Estimates, from a fitted model

# ML-estimated shear modulus [GPa]; ML-estimated thermal conductivity [W/(m K)]; ML-estimated characteristic Debye temperature [kelvin]; ML-estimated microhardness [GPa]
BaY<sub>2</sub>NiS<sub>5</sub> 36.1 1.3 291 3.50
O<sub>7</sub>Pd<sub>2</sub>Yb<sub>2</sub> 80 5.4 418 11.3
CrCoPd [Fm-3m, No. 225] 75 25 388 2.42
AlCo3CN 108 5.8 542 10.0
SrMnNbO<sub>6</sub> 47.7 2.7 422 5.4
Co<sub>2</sub>AlB<sub>2</sub> 119 23 684 10.3
Cu<sub>3</sub>C 52 30 351 5.8
TmSe2Ag5 22.6 5.7 182 1.06
Rh<sub>2</sub>FeAl [Fm-3m, No. 225] 80 45 371 5.1